A fitted model's guesses:

Q: What does ML-DFT (r2SCAN) give for the Ti2Ga/BP(110) metal-semiconductor junction?
A: The interface energy per unit area is 0.77 J m⁻².

Q: What does ML-DFT (r2SCAN) give for the PtSn2/AlGaAs2(001) metal-semiconductor junction?
A: The interface energy per unit area is 0.82 J m⁻².

Q: What does ML-DFT (r2SCAN) give for the ZrGe/AlGaAs2(001) metal-semiconductor junction?
A: The interface energy per unit area is 0.52 J m⁻².

Q: What does ML-DFT (r2SCAN) give for the Co/CdS(0001) metal-semiconductor junction?
A: The interface energy per unit area is 1.61 J m⁻².

Task: estimate the ML-DFT (r2SCAN) result for the Cr3Ge/InGaAs2(001) metal-semiconductor junction.
Answer: interface energy per unit area 1.66 J m⁻²

Q: What does ML-DFT (r2SCAN) give for the RuAl/AlAs(001) metal-semiconductor junction?
A: The interface energy per unit area is 1.16 J m⁻².

Task: estimate the ML-DFT (r2SCAN) result for the YPd3/Si(001) metal-semiconductor junction, with interfacial S.
Answer: interface energy per unit area -0.07 J m⁻²

Task: estimate the ML-DFT (r2SCAN) result for the ErSb/Si(111) metal-semiconductor junction, with interfacial Ge.
Answer: interface energy per unit area 0.69 J m⁻²

Q: What does ML-DFT (r2SCAN) give for TiPdGe on BAs(001)?
A: The interface energy per unit area is 0.99 J m⁻².

Q: What does ML-DFT (r2SCAN) give for the LaPt2/H-terminated diamond(110) metal-semiconductor junction?
A: The interface energy per unit area is 0.18 J m⁻².

Task: estimate the ML-DFT (r2SCAN) result for the ZrMo2/β-Ga2O3(-201) metal-semiconductor junction.
Answer: interface energy per unit area -2.85 J m⁻²

Q: What does ML-DFT (r2SCAN) give for RhGa on InAlAs2(110)?
A: The interface energy per unit area is 0.85 J m⁻².

Q: What does ML-DFT (r2SCAN) give for the Ta2Co/AlSb(110) metal-semiconductor junction?
A: The interface energy per unit area is 0.90 J m⁻².

Task: estimate the ML-DFT (r2SCAN) result for the Pt2Ge/InGaAs2(001) metal-semiconductor junction.
Answer: interface energy per unit area 0.47 J m⁻²

Task: estimate the ML-DFT (r2SCAN) result for the Rh2Si/β-Ga2O3(010) metal-semiconductor junction.
Answer: interface energy per unit area 1.63 J m⁻²

Task: estimate the ML-DFT (r2SCAN) result for Hf3Rh5 on diamond(111).
Answer: interface energy per unit area 3.59 J m⁻²

Q: What does ML-DFT (r2SCAN) give for the IrSn2/H-terminated diamond(110) metal-semiconductor junction?
A: The interface energy per unit area is 0.04 J m⁻².

Task: estimate the ML-DFT (r2SCAN) result for the Nb3Ga2/SiGe(001) metal-semiconductor junction.
Answer: interface energy per unit area 0.91 J m⁻²

Task: estimate the ML-DFT (r2SCAN) result for the ZrIr3/BP(110) metal-semiconductor junction.
Answer: interface energy per unit area 1.30 J m⁻²

Q: What does ML-DFT (r2SCAN) give for Ti3Sb on diamond(111)?
A: The interface energy per unit area is 2.39 J m⁻².

Q: What does ML-DFT (r2SCAN) give for the Ir/SiGe(001) metal-semiconductor junction?
A: The interface energy per unit area is -1.15 J m⁻².

Q: What does ML-DFT (r2SCAN) give for the TiAl3/N-terminated diamond(001) metal-semiconductor junction?
A: The interface energy per unit area is 1.84 J m⁻².

Task: estimate the ML-DFT (r2SCAN) result for the HfSi2/c-BN(110) metal-semiconductor junction.
Answer: interface energy per unit area 2.75 J m⁻²

Task: estimate the ML-DFT (r2SCAN) result for the LaSn3/H-terminated diamond(001) metal-semiconductor junction.
Answer: interface energy per unit area 0.75 J m⁻²

Q: What does ML-DFT (r2SCAN) give for TiNi3 on SiGe(001)?
A: The interface energy per unit area is 0.73 J m⁻².

Task: estimate the ML-DFT (r2SCAN) result for the SnP3/β-Ga2O3(001) metal-semiconductor junction.
Answer: interface energy per unit area 1.11 J m⁻²

Q: What does ML-DFT (r2SCAN) give for the TiZn2/4H-SiC(0001) metal-semiconductor junction?
A: The interface energy per unit area is 1.10 J m⁻².

Q: What does ML-DFT (r2SCAN) give for Yb3Si5 on CdS(000-1)?
A: The interface energy per unit area is -0.93 J m⁻².

Task: estimate the ML-DFT (r2SCAN) result for the Pd2Ge/4H-SiC(000-1) metal-semiconductor junction.
Answer: interface energy per unit area 1.54 J m⁻²

Q: What does ML-DFT (r2SCAN) give for VSi2 on ZnSe(110)?
A: The interface energy per unit area is 1.69 J m⁻².

Task: estimate the ML-DFT (r2SCAN) result for the CuTe/GaSb(001) metal-semiconductor junction.
Answer: interface energy per unit area 0.29 J m⁻²

Task: estimate the ML-DFT (r2SCAN) result for the Pt7Cu/c-BN(110) metal-semiconductor junction.
Answer: interface energy per unit area 3.70 J m⁻²